Within ML-r²SCAN on a learned potential's paths, Zn migration by the interstitial mechanism in ZnS (space group P63mc) (charge: 2, path: the easiest) is found to have a migration barrier of 0.57 eV.